Estimates for ideal, clean interfaces

Crystal; Functional; Interfacial work of separation [J m⁻²]
PbSb2O6 (11-20) grown on SrCaSn (100); ML-estimated r2SCAN+rVV10; 2.32
P-3m1 Ta2C(0001) on Fm-3m Cu(100); ML-estimated r2SCAN+rVV10; 4.42